Learned estimates of DFT results:

Task: estimate the ML-r²SCAN+rVV10 result for the high-temperature hexagonal BaAl2O4(0001)/trigonal La2O2S(01-11) interface.
Answer: interface dipole 0.2 eV

Task: estimate the ML-r²SCAN+rVV10 result for the Nowotny–Juza LiZnN(100)/cubic CaS(100) interface.
Answer: interface dipole 0.4 eV